Estimates, from a fitted model

# ML-estimated elastic stiffness constant C44 [gigapascals]; ML-estimated characteristic Debye temperature [K]; ML-estimated Young's modulus [GPa]
Nb0.37Mo0.63 = 70 390 243
CaCr5 = 58 410 135
Mn5Ge = 77 400 163
Ni3Rh = 122 430 224
RbP = 7.9 190 23.3
Nb0.39Mo0.61 = 71 390 248
Fe0.79Rh1.21 = 135 390 237
Cd0.85Pt0.15 = 23.5 190 72
Nd2Bi2Br2O5 = 21.7 250 81
trigonal Cs3NaCr2O8 (space group P-3m1, No. 164) = 12.7 230 35.9
hexagonal Cr(HO)3 (space group P63/m, No. 176) = 43.8 590 109
Co0.12Ni0.88 = 130 460 228
Zn0.74Fe0.1764Co0.0036Mg0.08Al2O4 = 142 750 265
tetragonal NaGe3 (space group I4/mcm, No. 140) = 21.0 270 50
ZrCu3Sn = 68 320 153
ZnGeO3 = 33.5 490 176
Tb2Ti2S7 = 44.0 330 102
SmCo6Sn6 = 69 370 184
CsMgF3 = 23.4 320 65
AlCo3 = 102 420 172
Ho1.8Y0.2Ti2O7 = 97 530 260
Cu0.99Re0.01 = 77 340 129
Na4Cu3F10 = 26.5 380 64
SbB2 = 49.9 460 171